Estimated by a model fitted to DFT

When a film of AlSb (110) on ferroelectric orthorhombic ZrO2 (110) is calculated with surrogate r²SCAN+rVV10, the work of separation is 1.21 J m⁻².